Estimates only: a machine-learned model predicted what each named method would give, and no value below is a calculation or measurement. Some random noise has been added.

Applied to the Fe-H pair (Fe_Si–H_Si) in Si-I, ML-hybrid DFT (HSE06) gives the binding energy Eb for neutral pair from neutral constituents (positive if bound) as 1.77 eV.
Based on ML-hybrid DFT (HSE06), the binding energy (positive if they attract) (between neutral defects) for Bi at a substitutional site adjacent to Pd at an interstitial site in diamond cubic silicon is estimated at 0.6 eV.
Our ML-hybrid DFT (HSE06) estimate of the binding energy (positive if they attract) (between neutral defects) for Ni on Ge's site next to Y on Ge's site in diamond-cubic Ge (Fd-3m) is 1.68 eV.
Our ML-hybrid DFT (HSE06) estimate of the Eb (positive means attraction) for neutral pair from neutral constituents for Sr on Ge's site next to interstitial C in diamond-cubic Ge (Fd-3m) is 2.1 eV.
Method: ML-hybrid DFT (HSE06); property: sequential binding energy (energy with which the preformed neutral cluster holds one further neutral interstitial); structure: diamond-cubic Ge (Fd-3m) containing the Pd_i defect attached to the dopant-decorated vacancy MgV; value: 2.0 eV.
The value we adopt for the ML-hybrid DFT (HSE06) interstitial trapping energy (energy before capture minus energy after, neutral charge states throughout) of interstitial Cl trapped by a monovacancy with four Se substituted in its first shell in Si is about 1.39 eV.
Using ML-hybrid DFT (HSE06), we find that the full dissociation energy (cost of separating the cluster into a vacancy and individual dopants, all neutral) for a vacancy whose nearest neighbours include two Al and one Zn in silicon (Si) is about 4.3 eV.
We consider a complex of substitutional Sr and substitutional Ba (SrSi–BaSi) in Si, for which the ML-hybrid DFT (HSE06) binding energy (positive if they attract) (between neutral defects) is 2.41 eV.
For the E_bind (neutral pair from neutral constituents, energy cost of separating the pair) of Hf on Ge's site next to Sn on Ge's site in diamond-cubic Ge (Fd-3m), ML-hybrid DFT (HSE06) yields 0.1 eV.
Entry for a pair made of substitutional Ca and C in an interstitial position in silicon-I: ML-hybrid DFT (HSE06) complex binding energy (positive if bound) for neutral defects = about 2.57 eV.
The total binding energy that ML-hybrid DFT (HSE06) assigns to a vacant site bordered by one Zn and two As in substitutional positions in diamond-cubic Ge (remark: all defects neutral) is about 4.2 eV.
ML-hybrid DFT (HSE06) puts the binding energy (positive if they attract) (between neutral defects) for hydrogen at an interstitial site complexed with a platinum substitutional on germanium in zinc-blende Si0.5Ge0.5 (No. 216, an ordered alloy) at about 1.8 eV.
For a vacancy with one Al and one Ge on neighbouring lattice sites in diamond cubic Si, ML-hybrid DFT (HSE06) gives the vacancy-dopant cluster binding energy (amount by which the neutral cluster lies below all its isolated neutral parts) as about 2.6 eV.
Property: binding energy (neutral defects, energy cost of separating the pair); system: the S_i–Ag_i complex in Ge; ML-hybrid DFT (HSE06) value: 0.71 eV.
